ML estimates for known or invented materials (not calculations):

Formula & Symmetry & Case & Functional & Mean tensile surface stress (τ$_{11}$ + τ$_{22}$)/2 [N/m] \\
\hline
cubic HfCoSb (hafnium cobalt antimonide) & F$\bar{4}$3m, no. 216 & (100) facet & ML-r²SCAN & 1.0 \\